Neural-network predictions for materials that may not exist (not calculations).

formula & symmetry & functional & Abbe number V_d \\
\hline
YTiSbO6 & P-31c & ML-r2SCAN shifted to the HSE06 gap & 32 \\
C3H9F6P3O2V2 & P2221 & ML-r2SCAN+U+rVV10 shifted to the HSE06 gap & 45 \\
Ge2Si2O7 & C2/c & ML-r2SCAN shifted to the HSE06 gap & 44 \\
SrTaF7 & Pa-3 & ML-r2SCAN shifted to the HSE06 gap & 80 \\